Surrogate-model predictions for materials that may not exist (not first-principles results)

CaLaNiTaO6 (#4) was studied in ML-PBEsol+U (remark: without LO-TO splitting), where its highest-frequency Γ mode without LO–TO splitting equals 786 cm⁻¹.

Within ML-r²SCAN, Ca2ScVO6 (#14) (remark: without LO-TO splitting) is found to have a highest-frequency Γ mode without LO–TO splitting of 791 cm⁻¹.

BaMnAgAs2 (#119) was studied in ML-r²SCAN (remark: without LO-TO splitting), where its highest-frequency Γ mode without LO–TO splitting equals 222 cm⁻¹.

Within ML-r²SCAN+U, Mn2ZnGaFeO7 (Imma) (remark: without LO-TO splitting) is found to have a highest-frequency Γ mode without LO–TO splitting of 689 cm⁻¹.

Within ML-r²SCAN, HfTiIr2Sb2 (#6) (remark: without LO-TO splitting) is found to have a highest-frequency Γ mode without LO–TO splitting of 238 cm⁻¹.

K4Sr2RhO3F3 (#115) was studied in ML-r²SCAN (remark: without LO-TO splitting), where its highest-frequency Γ mode without LO–TO splitting equals 560 cm⁻¹.

Within ML-r²SCAN, Rb3Li2TcGeF13 (P-1) (remark: without LO-TO splitting) is found to have a highest-frequency Γ mode without LO–TO splitting of 668 cm⁻¹.

Nd2Mn2Co3O10 (#6) was studied in ML-r²SCAN+U (remark: without LO-TO splitting), where its highest-frequency Γ mode without LO–TO splitting equals 649 cm⁻¹.